| crystal | space group | theory | largest site-resolved magnetic moment [μB] |
|---|---|---|---|
| PaOsSr2 | Fm-3m | ML-r²SCAN | 0.47 |
| Ca16MnMo15O48 | P-1, no. 2 | ML-r²SCAN+U | 3.9 |
| Sr2LaIn4Al4Ru4 | P-6m2, no. 187 | ML-r²SCAN | 0.315 |
| LaMn6Sn2Cu4 | P6/mmm, no. 191 | ML-r²SCAN | 4.0 |